Estimates, from a fitted model

Columns: ML-estimated band gap [eV]; ML-estimated high-frequency permittivity; ML-estimated bulk modulus K [GPa]; ML-estimated characteristic Debye temperature [K]
ZnGeAg2S4 | 2.54, 5.9, 62, 254
Sr3N2 (space group Ia-3) | 1.02, 5.7, 61, 287
Y2V2CrO11 | 2.49, 4.21, 115, 442
Cu2ZnBa3S8 | 1.23, 6.5, 54, 259
GeSe0.98S0.02 | 1.18, 13.9, 36.3, 221
Na4Ga3Hg4AsSe9 | 1.83, 6.4, 29.0, 164
SrHgSe2 | 1.62, 7.2, 39.6, 175
Rb0.06K2.94EuCl6 | 2.97, 2.48, 18.1, 183
RbCu3GeTe4 | 0.91, 8.7, 30.3, 177
K2ZnGeSe4 (space group I-42m) | 2.53, 5.1, 23.1, 196
CsAs0.8Sb0.2S2 | 2.37, 4.65, 14.7, 145
SrGaClO2 | 4.52, 3.20, 72, 338
SrCd0.04Zn0.96SO | 3.43, 4.23, 73, 327
SmCrF9 | 3.31, 2.37, 25.1, 248
LiPrNb2O7 (space group P4/mmm) | 3.46, 4.63, 102, 438
InCuSiSe4 (space group I-4) | 1.95, 7.1, 42.7, 226
Pd0.99Mn0.01Se2 | 0.59, 14.7, 41.2, 197
K2Cs2Cl2H6O3F10 | 6.44, 1.95, 15.7, 189
Cu1.93Li0.1Zn1.04Ge0.66Si0.31Se4 | 1.52, 8.1, 67, 267
SrCuSe0.8S0.2F | 2.74, 4.97, 69, 295
SrCaSnSe4 | 1.96, 5.6, 33.2, 204
Ba0.8Sr0.2HBr | 4.39, 3.78, 31.2, 216
Ba0.7Sr0.3BiSe3 | 0.76, 12.1, 37.8, 182
O4SbSm | 4.13, 3.89, 157, 427